Estimates for ideal, clean interfaces

Pd(110) [Fm-3m]/AgCd2GaS4(100) [Pmn21] interface by estimated r2SCAN+rVV10 (remark: this method failed a lab check: work of separation) => work of separation 2.12 J m-2
RuAl(100) [Pm-3m]/Pt2Si(101) [I4/mmm] interface by estimated r2SCAN+rVV10 => work of separation 3.95 J m-2
AuZn(111) [Pm-3m]/ZrTe5(010) [Cmcm] interface by estimated r2SCAN+rVV10 => work of separation 0.58 J m-2
NbN(10-11) [P-6m2]/LaMg2(111) [Fd-3m] interface by estimated r2SCAN+rVV10 => work of separation 2.54 J m-2